TmCu2In (Fm-3m); ML-r2SCAN; ρ(300 K) 14 μΩ cm
BaCaSi (Pnma), Ni on Si's site; ML-r²SCAN with HSE06 band edges (remark: further charges may be stable); (0/1+) level relative to the valence band maximum 0.3 eV
Ba2Yb(BiO3)2Cl (No. 11), (001)-oriented surface, from the bulk band edges; ML-r2SCAN; IP 4.5 eV
La3Rh4Zn4 (No. 71), (105)-oriented surface; ML-r2SCAN; surface energy γ 1.1 J m-2
NiB/Si(001) interface, with segregated Ga; ML-r²SCAN with HSE06 band edges (remark: this method failed a lab check); Φ_Bn 0.6 eV
a-Al2O3–largely disordered CaOs interface; ML-r2SCAN (remark: a learned potential made the glass); unrelaxed work of separation 3.6 J m-2
Ni2BiAs3 (No. 148); ML-r2SCAN; modulus of rigidity 46 GPa
amorphous Hf0.8H0.2 (2.332 g/cm3); ML-r²SCAN+rVV10 (remark: a learned potential made the glass); elastic modulus 104 GPa
Zn(0001) on Y2Si2O7(110) (thortveitite structure); ML-r²SCAN+rVV10 with HSE06 band edges; Φ_Bn 2.4 eV
cubic CdSe(110) on top of K2O(110); ML-r²SCAN+rVV10 (remark: this method failed a lab check); W_sep 0.9 J m-2
monolayer HfS2/Ti2CCl2 interface; ML-r²SCAN+rVV10; unrelaxed work of separation W_sep 0.2 J m-2
GaBi2Te (No. 123), interchange of one Ga atom and one Te atom, charge: 0; ML-r2SCAN; formation energy of a pair of neighbouring anti-site defects 0.5 eV